{"formula": "C7H7ClN2O3", "sg": "P1, No. 1", "xc": "ML-r2SCAN+U", "Debye temp. (from avg. phonon frequency) [K]": 2027}
{"formula": "Sr3TeS2", "sg": "P-3m1, No. 164", "xc": "ML-r2SCAN+rVV10", "Debye temp. (from avg. phonon frequency) [K]": 264}
{"formula": "CuZnPtO4", "sg": "Imma, No. 74", "xc": "ML-r²SCAN", "Debye temp. (from avg. phonon frequency) [K]": 696}
{"formula": "LaScGe2O7", "sg": "C2, No. 5", "xc": "ML-r²SCAN", "Debye temp. (from avg. phonon frequency) [K]": 722}